Machine-learning estimates, not calculations

Crystal  Space group  Case  Functional  Remark  Result
low quartz (SiO2)  -  Sr substituting for Si paired with a H atom at an interstitial site  ML-predicted HSE06  shallow levels aren't counted  ε(-1/-3) referenced to the valence band edge 7.52 eV
alpha-quartz GeO2  P3121  complex of a W_Ge substitution and a vacancy on the Ge site  surrogate HSE06  shallow levels aren't counted  (-1/-2) level measured from the valence band maximum 4.04 eV
rhombohedral LiTaO3  -  interstitial Bi atoms carrying total charge +1  ML-estimated HSE06  -  migration barrier 1.2 eV
diamond  -  interstitially diffusing I with charge +1  ML-predicted HSE06  -  activation energy for migration 6.08 eV